Surrogate-model predictions

[estimated r2SCAN+rVV10] pyrite-type CuS2(110)/cubic ZnGa2O4(110) stack (remark: this method failed a lab check: work of separation): work of separation = 1.15 J/m²